Values estimated by a neural network for real and hypothetical materials (not first-principles results).

Q: What does ML-r²SCAN give for Ru in Pd at 900 K?
A: The free energy of segregation to grain boundaries is -0.16 eV.

Q: What does ML-r²SCAN give for C in an hcp Co matrix (T = 400 K)?
A: The free energy of segregation to grain boundaries is -0.58 eV.